Estimated by a model fitted to DFT

| formula | space group | system | method | remark | distance of the -3/-4 level below the conduction band [eV] |
|---|---|---|---|---|---|
| HfO2 | Pca21 | substitutional Ta on the Hf site paired with Mo occupying one Hf site at nearest-neighbour distance | ML-HSE06 | shallow levels aren't counted | 0.66 |